A fitted model's guesses for real and hypothetical materials.

crystal  symmetry  system  theory  remark  electron affinity [eV]
In2Se5  C2/m  (10-1) surface, from the bulk band edges  ML-HSE06 hybrid DFT  -  4.28
tungsten dioxide(10$\bar{1}$1) surface  P$\bar{6}$m2, #187  from the bulk band edges  ML-r2SCAN+rVV10  -  4.04
BaSiF6  R-3m  (10-10) surface, from the bulk band edges  ML-r2SCAN meta-GGA  -  0.58
aluminum nitride(0001) surface  R3m, #160  from the bulk band edges  ML-r2SCAN+rVV10  -  2.14
Al4In2AuN7  P1  (010) surface, from the bulk band edges  ML-HSE06 hybrid DFT  -  3.60
Be$_2$PbUO$_6$(210) surface  Fm$\bar{3}$m, #225  from the bulk band edges  ML-HSE06 hybrid DFT  -  3.77
Zr$_2$O(VO$_4$)$_2$(001) surface  Cmce, #64  from the bulk band edges  ML-r2SCAN meta-GGA  -  5.06
calcium stannate(10$\bar{1}$) surface  P2$_1$/c, #14  from the bulk band edges  ML-r2SCAN meta-GGA  -  3.43
silver nitrite(100) surface  Imm2, #44  from the bulk band edges  ML-r2SCAN+rVV10  -  4.43
CaV2O4  Fddd  (110) surface, from the bulk band edges  ML-HSE06 hybrid DFT  -  2.03
Mn$_3$Fe$_4$V$_6$S$_{24}$(010) surface  P$\bar{1}$, #2  from the bulk band edges  ML-HSE06 hybrid DFT  -  5.40
Ba$_2$Sr$_2$Bi$_2$O(100) surface  I4/mmm, #139  from the bulk band edges  ML-HSE06 hybrid DFT  -  2.38
Y$_2$Cu$_2$Te$_5$(111) surface  Pnma, #62  from the bulk band edges  ML-HSE06 hybrid DFT  -  4.22
Ra$_4$OBr$_6$(10$\bar{1}$0) surface  P6$_3$mc, #186  from the bulk band edges  ML-r2SCAN+rVV10  -  1.83
SrNp$_6$O$_{16}$(102) surface  Amm2, #38  from the bulk band edges  ML-r2SCAN meta-GGA  -  4.56
Tm2O3  Ia-3  (111) surface, from the bulk band edges  ML-r2SCAN meta-GGA  4f levels left out  1.75